Machine-learned estimates follow: all values approximate what the named method would give, and none is a calculation or measurement. Some random noise has been added.

If ML-estimated r2SCAN is used for a substitutional Al atom at the interface of SiGe(001) with an overlayer of Mg (hcp) (remark: an idealized interface), the resulting best-site segregation energy (interface minus semiconductor interior) is -1.9 eV.
ML-estimated r2SCAN+rVV10 puts the interfacial work of separation (both surfaces relaxed, impurity retained by the one that binds it more strongly) for a film of Ni(001) on tetragonal zirconia-type HfO2(101) with 7.8 C atoms per square nanometre at the interface (remark: this method failed a lab check: a work of adhesion's change between two substrates) at 0.98 J/m2.
The ML-estimated HSE06 functional places the defect-pair binding energy for the first-neighbour pair formed by Y at a site normally held by Si and the Se-on-C substitution in 4H-SiC (remark: all defects neutral) at 2.6 eV.
The ML-estimated HSE06 functional places the binding energy (drop in energy from two distant neutral defects to one neutral pair) for the Bi-on-Ti substitution and a vacancy left by a missing Ti atom in adjacent positions in the anatase TiO2 lattice at 2.97 eV.
The value we adopt for the ML-estimated r2SCAN+rVV10 film-substrate work of separation (including relaxation, with the impurity remaining on the surface where it is more stable) of a layer of NiAl(110) on a substrate of Si-ended FeSi-type CoSi(111) with an amount of N equivalent to 1/3 ML sandwiched between them (remark: this method has passed no lab check, and failed one on pairs that react) is 2.8 J/m2.
The entry for ZnAl2O4(001) (spinel structure) covered first with B at a coverage of 0.57 ML and then with Ir(111) (remark: not checked against measurements) records the ML-estimated r2SCAN work of adhesion (energy per area to part the interface into relaxed surfaces, leaving the impurity where the energy is lower) as 1.59 J/m².
Q: What is the ML-estimated r2SCAN interface segregation energy for the Al interstitial located at the Si(111)/Y5Ge3 boundary (remark: an idealized interface)? A: about -2.6 eV.
